# Values estimated by a neural network (not simulated directly)

1. Au1 Ca1 O6 V1 Zn1(20-1) surface (P2_1/m): ML-DFT-r2SCAN ionization potential 6.71 eV
2. NaCaInH6 (F-43m): ML-DFT-r2SCAN hole mass 0.73 m_e
3. Mo2 Tc1 (P-3m1): ML-r²SCAN+rVV10 estimated band gap 0.00 eV
4. Bi2 Cs3 O12 V3 (P-31c): ML-DFT-r2SCAN bulk modulus 37.3 GPa